Formula & Symmetry & System & Functional & Remark & Result \\
\hline
RbC4O3SF9 & Imm2, #44 & (130) face, from the bulk band edges & ML-HSE06 hybrid DFT & - & ionization energy 8.6 eV \\
rock salt-structured SrO(001)–Bi(0001) interface & - & - & ML-r²SCAN+rVV10 & this method failed a lab check & work of separation (WoS) 0.4 J m-2 \\
amorphous zirconium aluminum oxide (Al/(Zr+Al) = 0.15) & - & - & ML-r²SCAN+rVV10 & a learned potential made the glass & ΔE_form -3.6 eV atom⁻¹ \\
zircon-type HfSiO4(100) covered by hexagonal Ti2AlC(0001) & - & - & ML-r²SCAN+rVV10 with HSE06 band edges & this method failed a lab check & ΦBn 1.9 eV \\
CsNa3Au4F16 & P-1 & (110) surface, from the bulk band edges & ML-HSE06 hybrid DFT & - & ionization energy 9.3 eV \\
Zr5CP3 & P63/mcm & - & ML-r2SCAN meta-GGA & - & resistivity ρ at 300 K 105 micro-ohm cm \\
amorphous Al82Cu18 oxynitride with 6% N & - & - & ML-r²SCAN+rVV10 & a learned potential made the glass & mass per unit volume 3.5 g/cm³ \\
Mg4PdZnAl2 & R-3m, #166 & - & ML-r2SCAN meta-GGA & - & predicted energy band gap 0.0 eV \\